Estimates from a network trained on simulations for materials that may not exist (not first-principles results)

Task: estimate the ML-DFT-r2SCAN result for U and In on each other's sites in U2Pt2In [P42/mnm] (charge: 0).
Answer: close anti-site pair energy 1.37 eV

Task: estimate the ML-r²SCAN+rVV10 result for P42/mnm TaO2(100) on I41/amd YVO4(100) (remark: this method failed a lab check).
Answer: ideal work of separation (W_sep) 1.43 J m-2